Compound & Theory & Remark & Formation energy [eV/atom] \\
\hline
amorphous Sn0.39Ga0.31Zn0.26Si0.04O1.585 & ML-r2SCAN+rVV10 & a learned potential made the glass & -1.85 \\
amorphous Nb0.73Ti0.27O2.365 & ML-r2SCAN+rVV10 & a learned potential made the glass & -2.95 \\